Estimates for ideal, clean interfaces

At the ML-estimated r²SCAN+rVV10 level, the B-terminated VB2(0001)–Ca(111) interface (remark: this method has passed no lab check, and failed one on pairs that react) shows a work of separation (WoS) of 3.28 J/m2.
According to ML-estimated r²SCAN+rVV10, the fcc Al(110)/cubic YMg(100) interface has a work of interfacial separation of 2.17 J/m2.